tetragonal SnO2(100)/hexagonal Ru(0001) | ML-r2SCAN+rVV10 (remark: this method failed a lab check) | work of separation: 2.6 J/m²